# Estimates from a network trained on simulations (not calculations)

Within ML-r²SCAN with HSE06's shift, amorphous Al-La-O (cation ratio Al:La = 89:11) (remark: a learned potential made the glass; this method failed a lab check) is found to have an estimated Tauc-plot optical bandgap of 6.3 eV.